The numbers that follow are not calculations or measurements: all are machine-learned estimates of what the specified method would give. Some random noise has been added.

Modelling the vanadium interstitial and Si on the O sublattice in adjacent positions in the β-Ga2O3 lattice with surrogate HSE06, one finds that the binding energy (cost of moving the two defects far apart, all species neutral) is 1.6 eV.
Here the binding energy for a pair of adjacent defects in SrTiO3 (I4/mcm) comprising the Cl_i defect and Hf occupying one Ti site (remark: all defects neutral) is given by surrogate HSE06 as 1.1 eV.
The surrogate HSE06 functional places the pair stabilization energy (energy saved by combining two neutral defects into a neutral complex) for the 1NN complex of an extra Ag atom between lattice sites with a single Sc atom replacing Zn in ZnSe at 0.7 eV.
The pair binding energy (neutral charge states, negative if unbound) for a defect pair in Y2O3 (Ia-3) with interstitial S next to the Ga-on-Y substitution, according to surrogate HSE06, is about 2.1 eV.
We report the surrogate HSE06 pair binding energy (neutral charge states, negative if unbound) for α-Al2O3 with H occupying one O site sitting right next to a single Al interstitial as 1.3 eV.
